amorphous As10Se75S15 (at.%) by ML-r²SCAN+D3 (remark: a learned potential made the glass) → ΔE_form 0.06 eV/atom